None of the values below was calculated or measured; each is a machine-learned estimate of what the named method would yield. Some random noise has been added.

The incremental interstitial binding energy that ML-predicted HSE06 assigns to a single Zr interstitial bound to a monovacancy with two P substituted in its first shell in diamond-cubic germanium (Fd-3m) (remark: all defects neutral) is about 3.3 eV.
For Zn at an interstitial site at the buried interface of W-covered Ge(111) (remark: an idealized interface), the ML-predicted r2SCAN interfacial segregation energy (energy at the preferred interface site, taking the semiconductor interior as zero) is about -1.4 eV.
We consider Fe on Si's site next to Na on Si's site in zinc-blende SiGe (F-43m, an ordered alloy), for which the ML-predicted HSE06 binding energy Eb (neutral pair from neutral constituents, energy released on pairing) is 0.7 eV.
The entry for the N_i defect in the interfacial region of Pd/SiGe(001) (remark: an idealized interface) records the ML-predicted r2SCAN interfacial segregation energy (energy at the preferred interface site, taking the semiconductor interior as zero) as -1.50 eV.
In ML-predicted HSE06, the incremental binding energy (separate cluster and interstitial minus the combined complex, all neutral) associated with one Cl atom in an interstitial position bound to a vacant site bordered by one N in substitutional positions in diamond-cubic Ge (No. 227) is 3.2 eV.
Our ML-predicted HSE06 estimate of the binding energy of the complex for neutral defects (energy cost of separating the pair) for interstitial tungsten next to a substitutional nitrogen dopant in silicon is 1.8 eV.
